Predictions of a model fitted to DFT for real and hypothetical materials (not simulated directly)

SrYO(BO3) (space group P21/c) by ML-HSE06 → sub-bandgap reflectance 0.075
Ba4Ca4MnBe3P8 (space group Cmc21) by ML-HSE06 → sub-bandgap reflectance 0.216